Machine-learning estimates, not calculations

Q: What does ML-estimated r2SCAN+rVV10 give for titanium nitride (001) on top of ceria(110) (remark: this method failed a lab check: a work of adhesion's change between two substrates)?
A: The work of separation is 1.99 J/m².

Q: What does ML-estimated r2SCAN+rVV10 give for Fm-3m Al(100) on P6/mmm CoSn(0001)?
A: The work of separation is 3.59 J/m².

Task: estimate the ML-estimated r2SCAN+rVV10 result for F-43m NiMnSb(110) on a Fd-3m cobalt chromite (110) substrate (remark: this method failed a lab check: work of separation).
Answer: work of separation 2.28 J/m²

Q: What does ML-estimated r2SCAN+rVV10 give for cerium(111) on top of yttrium orthovanadate (100) (remark: this method failed a lab check: a work of adhesion's change between two substrates)?
A: The work of separation is 1.76 J/m².

Task: estimate the ML-estimated r2SCAN+rVV10 result for Fm-3m copper(100) on a R-3m Ba2PCl(10-14) substrate (remark: this method failed a lab check: work of separation).
Answer: work of separation 1.3 J/m²

Task: estimate the ML-estimated r2SCAN+rVV10 result for P63/mmc PtSn(10-11) on a C2/m bismuth diselenide (10-1) substrate (remark: this method failed a lab check: work of separation).
Answer: work of separation 1.42 J/m²

Task: estimate the ML-estimated r2SCAN+rVV10 result for gallium(010) on top of sodium fluoride (110) (remark: this method failed a lab check: a work of adhesion's change between two substrates).
Answer: work of separation 0.35 J/m²

Q: What does ML-estimated r2SCAN+rVV10 give for P63mc CdSe(0001)B on R-3m B(10-11)?
A: The work of separation is 1.98 J/m².

Q: What does ML-estimated r2SCAN+rVV10 give for CuAu(101) on top of cobalt monosilicide (110) (remark: this method has passed no lab check, and failed one on pairs that react)?
A: The work of separation is 2.49 J/m².

Task: estimate the ML-estimated r2SCAN+rVV10 result for Im-3m lithium(100) on a C2/m Nb6C5(11-1) substrate.
Answer: work of separation 2.54 J/m²

Task: estimate the ML-estimated r2SCAN+rVV10 result for P63/mmc hafnium(0001) on a P-3m1 tantalum hemicarbide (01-11) substrate.
Answer: work of separation 4.67 J/m²

Q: What does ML-estimated r2SCAN+rVV10 give for Fm-3m Fe3Al(110) on Fm-3m TbN(100) (remark: this method failed a lab check: work of separation)?
A: The work of separation is 2.57 J/m².